Estimates from a network trained on simulations for possibly hypothetical materials.

Fd-3m NdMg2(100) on P63mc CdSe(11-20), fit 2 was studied in ML-r2SCAN+rVV10, where its dipole-induced potential shift at the interface equals -1.2 eV.

P63/mmc Ru(0001) on P63/mmc Ru(10-10) was studied in ML-r2SCAN+rVV10, where its Φ(film) − Φ(substrate) equals 0.2 eV.

Within ML-r2SCAN+rVV10, PtHgSb (F4̄3m) is found to have a density of 13 g cm⁻³.

Within ML-r²SCAN, YZnPO (P3m1) is found to have a highest phonon frequency ω_max of 566 cm-1.

SrPaPb₃ (Pm3̄m) was studied in ML-r²SCAN, where its cell volume per atom equals 33 Å³ per atom.

Within ML-HSE, a (001) slab of CdIn₂SSe₃ (P1) (from the bulk band edges) is found to have an EA of 4.5 eV.

Within ML-r²SCAN, MgNa11Ga (C2/m) is found to have a volume-normalized absorption cross section of a small nanosphere in water (400–700 nm) of 44 μm²/μm³.

YAmV₂O₈ (P1̄) was studied in ML-r²SCAN, where its ΔE to next VB (same spin) equals 0.02 eV.

Within ML-r²SCAN, Mg₂(Ge₂O₅)(GeO₃) (P1̄) is found to have a longitudinal wave velocity of 7.3 km s⁻¹.

NaGaSe2 (I-42d) was studied in ML-r2SCAN + SOC, where its conduction-electron spin splitting equals 0 meV.

Within ML-r²SCAN, Zr₄Ta₃Cu₁₁Mo₂ (P6/mmm) is found to have a ρ0 × λ of 17 ×10⁻¹⁶ Ω m².

CaMgZn₂Ge₂ (P4mm) was studied in ML-r²SCAN, where its ε2 at 1.5 eV excluding the intraband (Drude) term equals 9.